# A fitted model's guesses for materials that may not exist (not simulated directly)

crystal & space group & theory & result \\
\hline
Mg8RhPd2 & Fmmm & ML-DFT-r2SCAN & E$_{coh}$ per atom 2.8 eV atom⁻¹ \\
trigonal Ba$_5$Au$_2$Se$_4$S$_4$ & #143 & ML-r²SCAN shifted to the HSE06 gap & RI at 589 nm 2.9 \\